Sr<sub>2</sub>YInTe<sub>5</sub> (strontium yttrium indium telluride) (Cmc2<sub>1</sub>, no. 36); ML-r2SCAN+rVV10 and r2SCAN; highest electromechanical coupling k² in the thickness-shear mode: 1.1 %